Estimates for ideal, clean interfaces

Q: What does ML-r2SCAN+rVV10 give for CuInSe2(101) on top of TiS2(0001)?
A: The work of separation per unit area is 0.34 J/m2.

Task: estimate the ML-r2SCAN+rVV10 result for Pnma SrRuO3(010) on Pm-3m TiTc(100).
Answer: work of separation per unit area 5.26 J/m2

Q: What does ML-r2SCAN+rVV10 give for 1T'-MoTe2(001) on top of PbF2(111) (remark: this method failed a lab check: work of separation)?
A: The work of separation per unit area is 0.26 J/m2.

Task: estimate the ML-r2SCAN+rVV10 result for Lu(0001) on top of Ti2InN(0001).
Answer: work of separation per unit area 3.3 J/m2

Q: What does ML-r2SCAN+rVV10 give for monoclinic Ga2O3(100) on top of RbGeI3(100)?
A: The work of separation per unit area is 0.23 J/m2.

Q: What does ML-r2SCAN+rVV10 give for Pb(110) on top of BaAl2O4(0001) (remark: this method failed a lab check: work of separation)?
A: The work of separation per unit area is 0.6 J/m2.

Q: What does ML-r2SCAN+rVV10 give for BaMg2As2(0001) on top of CaCd2As2(0001)?
A: The work of separation per unit area is 1.47 J/m2.

Q: What does ML-r2SCAN+rVV10 give for NiB(110) on top of PtSb(10-10)?
A: The work of separation per unit area is 1.82 J/m2.

Task: estimate the ML-r2SCAN+rVV10 result for Mo5Si3(101) on top of Y2C(0001).
Answer: work of separation per unit area 2.91 J/m2

Task: estimate the ML-r2SCAN+rVV10 result for Ba2TiSi2O8(110) on top of CaBr2(110).
Answer: work of separation per unit area 0.9 J/m2

Task: estimate the ML-r2SCAN+rVV10 result for P6/mmm LaZn5(10-10) on I4/mmm NbGa3(112).
Answer: work of separation per unit area 2.37 J/m2

Q: What does ML-r2SCAN+rVV10 give for Pm-3m ScAl3(100) on Pm-3m Ba3SnO(100)?
A: The work of separation per unit area is 1.4 J/m2.